triclinic Sb<sub>2</sub>SiS<sub>5</sub> (P-1) by ML-DFT-r2SCAN → hole effective mass m<sub>p</sub>* 1.46 m₀
Cd3CoScO6 (R-3c) by ML-r2SCAN+U → hole effective mass m<sub>p</sub>* 3.02 m₀